Surrogate-model predictions for known or invented materials

The (100) face of silver thioarsenite (P2_13) was studied in ML-DFT-r2SCAN, where its ionization energy equals 5.61 eV.

A neutral O vacancy in Ag6GeO4(SeO4) (I41/amd) (O-rich) was studied in ML-DFT-r2SCAN, where its defect formation energy equals 1.31 eV.

Within ML-DFT-HSE06, SrCa2Zn3O6 (P4/mmm) is found to have an electronic permittivity of 3.86.

A substitutional Mg impurity at the Se site (Mg_Se) in B2N2Se (P2) was studied in ML-r²SCAN with HSE06 band edges (remark: further charges may be stable), where its transition level above valence band (0/-1) equals 2.00 eV.

InxGa1−xN (x = 0.125)/AlxGa1−xN (x = 0.875), strained to AlN (0001) was studied in ML-HSE06+SOC (remark: this method failed a lab check), where its electron barrier from the first layer into the second equals 1.58 eV.

Within ML-r²SCAN+rVV10 with HSE06 band edges, monolayer BiOCl on CoSi2(111) (remark: this method failed a lab check) is found to have an electron barrier of 0.24 eV.

Within ML-HSE06+SOC, Si1−xGex (x = 0.75)/Si1−xSnx (x = 0.03125), strained to Ge (001) (remark: this method failed a lab check) is found to have a hole barrier from the first layer into the second of 0.33 eV.

The (001) face of GaCu47Ge6 (P1) was studied in ML-DFT-r2SCAN, where its surface energy equals 1.01 J/m2.

Within ML-DFT-r2SCAN, Ba2Nb2O5 (Cmmm) is found to have a bulk modulus of 146 GPa.

Ba6La4P9Pt5Se6 (P2_1/c) was studied in ML-r²SCAN+rVV10, where its energy of formation equals -1.63 eV/atom.

a-TiInOxNy (Ti:In = 83:17, O:N = 65:35) was studied in ML-r²SCAN with HSE06's shift (remark: a learned potential made the glass; this method failed a lab check), where its predicted Tauc gap equals 3.00 eV.

Nd6WO12 (R-3) was studied in ML-DFT-r2SCAN (remark: without LO-TO splitting), where its top optical phonon equals 769 cm-1.

Within ML-r²SCAN+U+rVV10, Cs2GeCl4 (I4/mmm) is found to have a hole mass of 0.209 m_e.

Within ML-r²SCAN+rVV10 with HSE06 band edges, Au (111)/Bi2O3 (−101) (bismite structure) is found to have an electron barrier of 2.07 eV.

Within ML-r²SCAN+rVV10, Zn (0001)/BaWO4 (101) (scheelite structure) (remark: this method failed a lab check) is found to have a work of separation of 0.46 J/m².

The (11-1) face of tripotassium hydrogen diselenate (C2/c) was studied in ML-DFT-r2SCAN, where its surface energy equals 0.24 J/m2.